Wherever a method is named below, the value is a machine-learned estimate of what it would give, not a calculation or measurement. Some random noise has been added.

Within the ML-predicted r2SCAN approximation, the interface segregation energy (lowest-energy interface site minus semiconductor bulk site) for an extra fluorine atom between lattice sites at the boundary between Si(111) and a film of TiCu2Al (remark: an idealized interface) takes the value about -1.3 eV.
In ML-predicted r2SCAN, the bulk-to-interface transfer energy (dopant energy at the best interface site minus that in the semiconductor) associated with interstitial tungsten placed at the Sc-on-SiGe(110) interface (remark: an idealized interface) is -1.9 eV.
What does ML-predicted r2SCAN give for the solute segregation energy (energy with the dopant at its preferred interface site less that with it in the semiconductor) of a single aluminum interstitial at the W/Si(100) interface (remark: an idealized interface)? about -2.2 eV.
Question: For the PtGe2/Ge(111) interface with an interstitial platinum atom (remark: an idealized interface), what is the best-site segregation energy (interface minus semiconductor interior) in ML-predicted r2SCAN? Answer: -1.7 eV.
Question: For an extra ruthenium atom between lattice sites at the interface of NbIr on SiGe(100) (remark: an idealized interface), what is the segregation energy (energy change on moving the dopant from inside the semiconductor to its most stable interface site) in ML-predicted r2SCAN? Answer: -2.40 eV.
Within the ML-predicted r2SCAN approximation, the interfacial segregation energy for boron substituting for Si at the HfTiO4/Si(100) interface (remark: an idealized interface; a learned potential made the glass) takes the value about -0.2 eV.
Density functional theory with ML-predicted r2SCAN puts the best-site segregation energy (interface minus semiconductor interior) for the PtTe2/Si(110) heterointerface hosting a single cobalt interstitial (remark: an idealized interface) at about -1.4 eV.
Checked the ML-predicted r2SCAN segregation energy for the Ga/Si(100) heterointerface hosting the Cl_i defect (remark: an idealized interface) and got -4.1 eV.
Entry for substitutional carbon on the Si site at the plane of contact between TiAl3 (D022) and Si(100) (remark: an idealized interface): ML-predicted r2SCAN solute segregation energy (energy with the dopant at its preferred interface site less that with it in the semiconductor) = -0.4 eV.
In ML-predicted r2SCAN, the bulk-to-interface segregation energy associated with an interstitial boron atom at the interface between PtTe2 (relaxed from COD 1537197) and Si(110) (remark: an idealized interface) is about -3.02 eV.
For a system consisting of one titanium atom in an interstitial position sitting between the Lu film and the SiGe(100) surface (remark: an idealized interface), the ML-predicted r2SCAN dopant segregation energy (positive if the dopant prefers the semiconductor interior to every interface site) is -1.3 eV.
Estimated best-site segregation energy for an interstitial tantalum atom at the interface of NiSi on Ge(100) (remark: an idealized interface) (ML-predicted r2SCAN): about -3.2 eV.
For one palladium atom in an interstitial position at an interface site in the Er3Si5/Si(110) stack (remark: an idealized interface), ML-predicted r2SCAN gives the segregation energy per atom (most stable interface position minus a position inside the semiconductor) as -2.5 eV.
